AlGaAs₂(110)–Ta₂Si interface by ML-r2SCAN with HSE06 band edges (remark: this method failed a lab check) -> electron barrier 0.7 eV
3C-SiC(001)–ScGa interface by ML-r2SCAN with HSE06 band edges (remark: this method failed a lab check) -> electron barrier 0.3 eV